These calculated values have been blurred a little, so none is exact

Q: What does approximate HSE give for Sc on Hf's site in monoclinic HfO2 (space group P21/c)?
A: The ε(0/-1) − Ev is 0.31 eV.